Surrogate-model predictions

At the estimated r2SCAN+rVV10 level, bcc W (111) on a hexagonal SrAg5 (10-10) substrate shows a work of separation of 2.8 J/m².